Properties predicted by machine learning for materials that may not exist:

With ML-DFT-r2SCAN, we obtain for monoclinic Ca₂GaSnPt₂ (C2/c) an electrical resistivity at 300 K of 30.4 μΩ cm.

With ML-DFT-r2SCAN, we obtain for monoclinic Sc₃ErIn (C2/m) an intraband plasma frequency of 1.90 eV.

Calculations on the (101̄0) facet of trigonal Pd₃IrTe₄ (P3̄m1) with ML-DFT-r2SCAN yield a vacuum work function of 4.82 eV.

With ML-r²SCAN+rVV10, we obtain for Fm-3m Ni(111) on P63/mmc Ti2AlN(0001) (remark: this method failed a lab check) a work of separation (WoS) of 5.64 J/m².